Learned estimates of DFT results for real and hypothetical materials (not calculations)

According to ML-r2SCAN+rVV10, amorphous Zn0.76Hf0.24Ox (remark: a learned potential made the glass) has an E_form of -2.21 eV atom⁻¹.

According to ML-r2SCAN+rVV10, amorphous La0.97B0.03 (2.324 g/cm3) (remark: a learned potential made the glass) has an E_form of 0.11 eV atom⁻¹.